Estimates from a network trained on simulations for real and hypothetical materials.

With ML-r2SCAN+rVV10, we obtain for P₂O₅-Ta₂O₅-BaO glass (molar ratio 42.1:33.3:24.6) (remark: a learned potential made the glass) an avg. bond length of 2.003 Å. With ML-DFT (r2SCAN), we obtain for AgH₆Mo₃P₃S (P-1) a r²SCAN energy gap without spin-orbit interaction of 0.76 eV.